Estimated by a model fitted to DFT

Task: estimate the ML-predicted r2SCAN+rVV10 result for hexagonal YCu$_{5}$(0001) on top of C40 NbGe$_{2}$(0001).
Answer: work of interfacial separation 3.52 J m-2

Task: estimate the ML-predicted r2SCAN+rVV10 result for tetragonal Sn(101) on top of tetragonal Ta$_{4}$N$_{5}$(100).
Answer: work of interfacial separation 1.74 J m-2

Task: estimate the ML-predicted r2SCAN+rVV10 result for orthorhombic SrNbO$_{3}$(010) on top of monoclinic HfTe$_{3}$(001).
Answer: work of interfacial separation 1.47 J m-2

Q: What does ML-predicted r2SCAN+rVV10 give for Cd(0001) on Ni2Si(100) (Co2Si structure) (remark: this method has passed no lab check, and failed one on pairs that react)?
A: The work of separation (WoS) is 1.97 J m-2.

Q: What does ML-predicted r2SCAN+rVV10 give for orthorhombic Zr$_{2}$Se(010) on top of tetragonal ZrO$_{2}$(101) (remark: this method failed a lab check: work of separation)?
A: The work of interfacial separation is 1.77 J m-2.

Q: What does ML-predicted r2SCAN+rVV10 give for cubic TmAu(100) on top of hexagonal SrPd$_{5}$(10-10)?
A: The work of interfacial separation is 4.2 J m-2.

Q: What does ML-predicted r2SCAN+rVV10 give for hexagonal WN(0001) on top of hexagonal WC(11-20)?
A: The work of interfacial separation is 6.86 J m-2.

Q: What does ML-predicted r2SCAN+rVV10 give for antiperovskite Ti$_{3}$AlN(100) on top of fcc Cu(111)?
A: The work of interfacial separation is 3.2 J m-2.

Task: estimate the ML-predicted r2SCAN+rVV10 result for I-42d CaGeN2(101) on Fm-3m Be2C(111).
Answer: work of interfacial separation 1.14 J m-2

Task: estimate the ML-predicted r2SCAN+rVV10 result for orthorhombic Sc$_{2}$S$_{3}$(001) on top of orthorhombic BaCu$_{2}$Se$_{2}$(001).
Answer: work of interfacial separation 1.07 J m-2

Task: estimate the ML-predicted r2SCAN+rVV10 result for rhombohedral RbLuSe$_{2}$(10-14) on top of trigonal Cs$_{2}$PtC$_{2}$(10-10).
Answer: work of interfacial separation 0.2 J m-2

Q: What does ML-predicted r2SCAN+rVV10 give for cubic CuI(110) on top of orthorhombic Y$_{3}$TaO$_{7}$(100)?
A: The work of interfacial separation is 0.79 J m-2.

Q: What does ML-predicted r2SCAN+rVV10 give for P63/mmc AuSn(0001) on Pm-3m TbHg(110)?
A: The work of interfacial separation is 2.42 J m-2.

Task: estimate the ML-predicted r2SCAN+rVV10 result for fcc Au(110) on top of orthorhombic ScGe$_{2}$(021).
Answer: work of interfacial separation 2.33 J m-2

Task: estimate the ML-predicted r2SCAN+rVV10 result for hexagonal ZrB$_{2}$(0001) on top of hexagonal PbI$_{2}$(0001) (remark: this method failed a lab check: work of separation).
Answer: work of interfacial separation 1.17 J m-2

Task: estimate the ML-predicted r2SCAN+rVV10 result for tetragonal Ta$_{2}$Si(101) on top of tetragonal PbTiO$_{3}$(100) (remark: this method failed a lab check: work of separation).
Answer: work of interfacial separation 2.38 J m-2